Estimates, from a fitted model

# ML-estimated direct gap [electronvolts]; ML-estimated fundamental band gap [eV]
LiEuSiO₄ | 2.72, 3.63
Yb₂(TaO₄)₃ | 3.09, 4.23
Sn₀.₉₃Sb₀.₀₇S₂ | 2.50, 2.08
Sr₃Ag₂Sn₂Se₈ | 1.81, 1.60
MgSi₂ | 1.26, 0.77
RhGdO₃ | 1.77, 1.74
Zn3S2Se | 3.30, 3.16
Br3Mn8O10 | 2.15, 2.10
Bi₀.₂Nd₀.₈SeBr | 2.28, 1.86
CuScSe₂ | 1.60, 1.29
KPrP₂O₈ | 6.50, 5.97
FeS₃Si | 1.44, 1.78
orthorhombic SrYAgS₃ (Cmcm) | 2.99, 2.75
Pnma SrLaAgSe3 | 2.48, 2.24
C3N | 2.95, 2.83
YMn2O4 | 1.83, 1.52